Values estimated by a neural network for known or invented materials.

B2 Hf2 V1 (P4/mbm, tetragonal) by ML-r2SCAN, quasi-harmonic to first order -> r²SCAN orientation-averaged coefficient of linear thermal expansion at room temperature 6.2 10⁻⁶/K
Ge1 In3 Na2 O10 Ta1 (P$\bar{1}$, triclinic) by ML-r2SCAN meta-GGA -> mean linear CTE at room temperature 10.0 10⁻⁶/K
Al1 C3 Zr4 (P6$_{3}$/mmc, hexagonal) by ML-r2SCAN, quasi-harmonic to first order -> r²SCAN orientation-averaged coefficient of linear thermal expansion at room temperature 6.3 10⁻⁶/K
CaY (P-3m1) by ML-r2SCAN meta-GGA -> mean linear CTE at room temperature 14.0 10⁻⁶/K